Estimates from a network trained on simulations for materials that may not exist (not calculations).

Calculations on CsLi2Cu3Se3 in Pnma with ML-rev-vdW-DF2 yield a formation energy per atom of -0.70 eV/atom.

With ML-r2SCAN, we obtain for Mg2CaS3(100) in Fdd2, No. 43 a surface energy of 0.56 J/m2.

Calculations on Pr2PuZn2Sn5Bi2 in R3m, No. 160 with ML-r2SCAN yield a modulus of rigidity (G) of 27.4 GPa.

Calculations on the (017) surface of TiGe3O8 in Immm (from the bulk band edges) with ML-r2SCAN yield an ionization energy of 8.11 eV.

With ML-r2SCAN+U, we obtain for CaO(OF) in Pnma, No. 62 (at 300 K) a κ_lat without phonon-isotope scattering of 3.11 W/mK.

Calculations on RbTlCd3Te4 in P-1, No. 2 with ML-r2SCAN+rVV10 yield a hole mass of 0.97 m0.

With ML-r2SCAN+rVV10, we obtain for SrCaHf2SiSn2N8 in P4_2/n, No. 86 a hole mass of 1.78 m0.

With ML-PBEsol, we obtain for Ti3NbInPd3Pt2 in P1 an estimated band gap of 0.00 eV.

Calculations on Dy3Mg3Ga6Ge2Pt7 in Fmm2, No. 42 with ML-r2SCAN yield a bulk modulus B of 121 GPa.

Calculations on O on P's site in Ga3PTe3 in Cc with ML-r2SCAN with HSE06 band edges (remark: further charges may be stable) yield a charge-state transition level (0/−) referenced to the VBM of 0.40 eV.

With ML-r2SCAN with hybrid band edges, we obtain for an a-Zn0.7Ga0.3O1.15/Si gate stack (remark: a learned potential made the glass; this method failed a lab check) a conduction band offset (Zn0.7Ga0.3O1.15 relative to Si) of -0.78 eV.

Calculations on amorphous Si0.67La0.33O0.532N0.868 with ML-r2SCAN+rVV10 (remark: a learned potential made the glass) yield a mass density ρ_m of 4.37 g/cm^3.

Calculations on CaCoFe5(100) in P4/mmm, No. 123 with ML-r2SCAN yield a work function φ of 3.29 eV.

Calculations on ordered Ba0.5Sr0.5AuSb(01-12) in P-3m1, No. 164 with ML-r2SCAN+rVV10 yield a work function φ of 3.44 eV.

Calculations on the cubic KBr(110)/monoclinic Ca3WO6(10-1) heterojunction with ML-r2SCAN+rVV10 with HSE06 band edges yield a valence band offset (KBr relative to Ca3WO6) of -0.37 eV.

With ML-HSE06, we obtain for the (010) surface of Na2Cr2O7 in P-1 (from the bulk band edges) an ionization energy of 8.65 eV.

With ML-r2SCAN with HSE06 band edges, we obtain for a Li_Si center in Cu2CdSi2P4 in I-4, No. 82 (remark: further charges may be stable) a charge-state transition level (0/−) referenced to the VBM of 0.08 eV.

With ML-r2SCAN, we obtain for Ti6NbIn5 in Cmmm, No. 65 a modulus of rigidity (G) of 52 GPa.

Calculations on Y3Ni6Ge2(100) in Im-3m, No. 229 with ML-r2SCAN yield a work function φ of 3.27 eV.

Calculations on cubic TiC(100) covered by cubic CsH(100) with ML-r2SCAN+rVV10 (remark: this method failed a lab check) yield a work of interfacial separation of 0.57 J/m2.

With ML-r2SCAN with hybrid band edges, we obtain for an a-Pr2Mg2O5/Si gate stack (remark: a learned potential made the glass; this method failed a lab check; 4f levels left out) a conduction band offset (Pr2Mg2O5 relative to Si) of 1.68 eV.

Calculations on cubic NdZn(111) covered by tetragonal Nd2O2Te(103) with ML-r2SCAN+rVV10 (remark: this method failed a lab check) yield a work of interfacial separation of 1.44 J/m2.

Calculations on cubic ZnS(110) covered by monoclinic Pd7Se2(001) with ML-r2SCAN+rVV10 (remark: this method failed a lab check) yield a work of interfacial separation of 1.17 J/m2.

Calculations on the S impurity in W at T = 550 K with ML-r2SCAN yield an intergranular segregation free energy of -2.93 eV.

With ML-r2SCAN+rVV10 with HSE06 band edges, we obtain for tetragonal PbTiO3(100) contacted by tetragonal In(110), fit 2 (remark: this method failed a lab check) a Schottky barrier height for electrons of 0.47 eV.

With ML-r2SCAN+rVV10 with HSE06 band edges, we obtain for the cubic ZnSe(110)/cubic MgAl2O4(100) heterojunction a valence band offset (ZnSe relative to MgAl2O4) of 3.09 eV.

Calculations on Ta4Te3(0001) in R-3m, No. 166 with ML-r2SCAN yield a surface energy of 0.09 J/m2.

Calculations on amorphous (Al2O3)0.942(TiO2)0.058 with ML-r2SCAN (remark: a learned potential made the glass) yield a static relative permittivity of 8.8.

Calculations on ScFe2Si2 in I4/mmm with ML-r2SCAN (remark: without LO-TO splitting) yield a highest phonon wavenumber at q = 0 (without LO–TO splitting) of 448 cm⁻¹.

Calculations on amorphous Bi53Co47 oxynitride with 38% N with ML-r2SCAN+rVV10 (remark: a learned potential made the glass) yield a mass density ρ_m of 7.45 g/cm^3.

Calculations on NbB2/α-Ga2O3(0001) with ML-r2SCAN with HSE06 band edges (remark: this method failed a lab check) yield a Schottky barrier height for electrons of 0.55 eV.

With ML-r2SCAN with HSE06 band edges, we obtain for V3Pd/Ge(110) (remark: this method failed a lab check) a Schottky barrier height for electrons of 0.56 eV.